Machine-learning estimates (not simulated directly):

Compound, Space group, Functional, Remark, Result
amorphous 42Ta2O5–37Nb2O5–21Bi2O3 (mol%), -, ML-r2SCAN with HSE06's shift, a learned potential made the glass; this method failed a lab check, predicted Tauc gap 4.13 eV
LiSbSO6, "P-31c, no. 163", ML-HSE, -, predicted band gap E_g 4.91 eV
Sr2Zn5Ga3 intermetallic, "P4mm, no. 99", "ML-r2SCAN, quasi-harmonic to first order", -, mean linear thermal expansion coefficient at room temperature from r2SCAN 19.4 ppm/°C
KSrIrH6 (potassium strontium iridium hydride), "F-43m, no. 216", ML-HSE, -, ε_inf 3.32